# Learned estimates of DFT results

ML-r2SCAN meta-GGA run on amorphous SiO2/HfO2 with an oxide layer of 75% Na and 25% Sn (remark: a learned potential made the glass; this method failed a lab check; the HfO2 is largely crystalline) finished: change in threshold voltage = -1.26 V
ML-r2SCAN meta-GGA run on InTe4 (P4/mcc) finished: rigidity modulus = 13 GPa
ML-r2SCAN meta-GGA run on Al (P63/mmc), dilute Pd solute finished: heat of solution ΔH_sol from the pure element = -1.4 eV
ML-r2SCAN meta-GGA run on Zr in the Ru matrix (T = 650 K) finished: intergranular segregation free energy = -0.6 eV
ML-r²SCAN+rVV10 run on monolayer BiOI on Hf(0001) finished: unrelaxed interfacial cleavage energy = 1.0 J m⁻²
ML-r²SCAN+rVV10 with HSE06 band edges run on Co (0001)/polar orthorhombic hafnia-type HfO2 (110) interface finished: electron barrier height = 2.8 eV
ML-r²SCAN+rVV10 with HSE06 band edges run on Sc3BSe6 (P6_3/m, #176), B-on-Se antisite (B_Se) (remark: further charges may be stable) finished: (0/+) defect level above the top of the valence band = 1.2 eV
ML-r²SCAN, quasi-harmonic to first order run on Y21Zr8Ti3Ga4Si28 (Cmmm, #65) finished: average linear CTE at 300 K (r2SCAN) = 9 10⁻⁶/K
ML-r²SCAN+rVV10 with HSE06 band edges run on Pnma PtSi(101) on F-43m CdS(110) (remark: this method failed a lab check) finished: electron barrier height = 0.3 eV
ML-r2SCAN meta-GGA run on La2MgNi6B (R-3m, #166) finished: unscreened plasma frequency = 2.5 eV
ML-r2SCAN meta-GGA run on Bi2GaAl (R-3m, #166) finished: estimated band gap = 0.0 eV
ML-HSE06 + SOC run on Al0.5625Ga0.4375Sb/Al0.5Ga0.5Sb on GaSb(110) (remark: this method failed a lab check) finished: VBO (Al0.5625Ga0.4375Sb − Al0.5Ga0.5Sb) = 0.0 eV